Estimated by a model fitted to DFT

surrogate r2SCAN+rVV10 predicts that B13C2(0001)/ThTe(110) has a separation work of 2.8 J/m^2. surrogate r2SCAN+rVV10 predicts that Fm-3m Ca(111) on P63/m Si3N4(0001) (remark: this method failed a lab check: work of separation) has a separation work of 3.2 J/m^2. surrogate r2SCAN+rVV10 predicts that SrGa4(101)/PbSe(111) (remark: this method failed a lab check: work of separation) has a separation work of 1.02 J/m^2. surrogate r2SCAN+rVV10 predicts that Fe(110)/BeSe(100) (remark: this method failed a lab check: work of separation) has a separation work of 1.5 J/m^2. surrogate r2SCAN+rVV10 gives Ti3Se4(10-10)/GdScO3(110) (remark: this method failed a lab check: work of separation) a separation work of 1.58 J/m^2. surrogate r2SCAN+rVV10 gives V(110) bonded to pseudobrookite-structured Ta3N5(011) (remark: this method failed its lab check) an ideal work of separation (W_sep) of 3.61 J/m^2. surrogate r2SCAN+rVV10 predicts that NdTe(100)/TaTe4(110) has a separation work of 0.8 J/m^2. surrogate r2SCAN+rVV10 gives Cr5B3(112)/6H SiC(10-10) (remark: this method failed a lab check: work of separation) a separation work of 3.71 J/m^2.